hexagonal Rh3Pt (10-11) (P6_3/mmc, No. 194); ML-r2SCAN; work function: 4.89 eV
amorphous S91Ba9 oxide; ML-r²SCAN+rVV10 (remark: a learned potential made the glass); density: 3.07 g/cm³
orthorhombic BiSeBr (100) (Pmmn, No. 59); ML-r²SCAN+rVV10; E_vac − E_VBM: 6.19 eV
cubic TaMn4Al (F-43m, No. 216); ML-r2SCAN; incompressibility: 119 GPa
Ti-Ta-Ge-O glass (cation ratio Ti:Ta:Ge = 44:39:17); ML-r2SCAN (remark: a learned potential made the glass); static relative permittivity: 18.9
orthorhombic La3AmO7 (Cmcm, No. 63); ML-G0W0 with spin-orbit coupling; estimated band gap: 2.56 eV
BaTiO3/SrZr0.75Ge0.25O3 interface on a (001) LaScO3 substrate; an ML model of a dielectric-dependent hybrid + spin-orbit coupling (remark: this method failed a lab check); Ec(SrZr0.75Ge0.25O3) - Ec(BaTiO3): 2.20 eV
orthorhombic Mn23Ni8O42 (P2_12_12, No. 18); ML-r²SCAN+U; E_f: -1.84 eV/atom